To the reader: each result here is what a machine-learned model estimates the named functional would give, not a calculation or measurement. Some random noise has been added.

In ML-predicted HSE06, the binding energy (neutral pair relative to its separate neutral parts, positive if bound) associated with Sr occupying one Ge site directly beside an interstitial W atom in SiGe, ordered as zinc blende (the real alloy is random) is 2.2 eV.
ML-predicted HSE06 pair stabilization energy (energy saved by combining two neutral defects into a neutral complex) for the nearest-neighbour pair of Mg at a site normally held by Si and substitutional Hf on the Ge site in SiGe, ordered as zinc blende (the real alloy is random): about 1.25 eV.
For one Ag atom in an interstitial position bound to a single Mg2V defect in silicon, the trap binding energy (last interstitial only, all species neutral, positive if trapped) expected from ML-predicted HSE06 is about 3.05 eV.
The ML-predicted HSE06 number for the pair binding energy of Cr on the Si sublattice in the first coordination shell of a single F interstitial in silicon (remark: all defects neutral) is about 1.4 eV.
Within ML-predicted HSE06, the interstitial trapping energy (energy before capture minus energy after, neutral charge states throughout) for a vacancy decorated with one Se on adjacent substitutional sites in silicon after capturing an interstitial Al atom comes to 5.5 eV.
For the pair binding energy for the 1NN complex of the Cl-on-Si substitution with substitutional Ag in silicon (remark: all defects neutral), the ML-predicted HSE06 value is 2.5 eV.
Question: For one Co atom in an interstitial position attached to a monovacancy with three Al substituted in its first shell in Si, what is the trapping energy (energy released when the neutral cluster binds one more neutral interstitial) in ML-predicted HSE06? Answer: about 2.1 eV.
At the ML-predicted HSE06 level, the interstitial-to-cluster binding energy for germanium containing the Nb_i defect attached to a vacancy decorated with three Si on adjacent substitutional sites (remark: all defects neutral) is 3.6 eV.
The ML-predicted HSE06 functional places the total cluster binding energy for a single Be2SiV defect in germanium (remark: all defects neutral) at about 1.3 eV.
In ML-predicted HSE06, the pair binding energy (neutral charge states, negative if unbound) associated with the Zn_Si substitutional defect adjacent to an extra Li atom between lattice sites in silicon is 1.8 eV.
In the ML-predicted HSE06 description of the defect in silicon made by adding an interstitial W atom to a single Mg3V defect (remark: all defects neutral), the incremental interstitial binding energy is 1.7 eV.
For one N atom in an interstitial position held at the vacancy-centred As4V cluster in Ge (Fd-3m), we find the ML-predicted HSE06 trap binding energy (last interstitial only, all species neutral, positive if trapped) to be about 0.0 eV.
